# Surrogate-model predictions (not simulated directly)

Within ML-r²SCAN with HSE06's shift, amorphous Ti48Hf31W15Ta6 oxide (remark: a learned potential made the glass; this method failed a lab check) is found to have a predicted Tauc optical gap of 4.07 eV. Within ML-DFT (r2SCAN), amorphous Te18Ti15.3O66.7 (remark: a learned potential made the glass) is found to have a DC dielectric constant of 24.4. amorphous silicon-arsenic-tellurium-selenium (18 at.% Si, 7 at.% As, 67 at.% Te and 8 at.% Se) was studied in ML-r²SCAN+D3 (remark: a learned potential made the glass), where its form. energy equals 0.02 eV atom⁻¹. Nb3Pt deposited on amorphous ZrO2 was studied in ML-DFT (r2SCAN) (remark: a learned potential made the glass), where its unrelaxed Wad equals 3.27 J/m2. Ge/MgS0.875Te0.125 on GaAs(001) was studied in ML-HSE06 with spin–orbit coupling (remark: this method failed a lab check), where its ΔEv (Ge relative to MgS0.875Te0.125) equals 2.15 eV. Within ML-hybrid DFT (HSE06), Nb2WTe4Se2 (P3m1, no. 156) is found to have a predicted Eg of 0.00 eV. Cs2P2S6 (Immm) was studied in ML-hybrid DFT (HSE06), where its high-frequency dielectric constant equals 3.55. In0.4375Al0.5Ga0.0625P/In0.625Al0.25Ga0.125As0.5625Sb0.4375 on a (001) GaAs substrate was studied in ML-HSE06 with spin–orbit coupling (remark: this method failed a lab check), where its ΔEv (In0.4375Al0.5Ga0.0625P relative to In0.625Al0.25Ga0.125As0.5625Sb0.4375) equals -1.44 eV.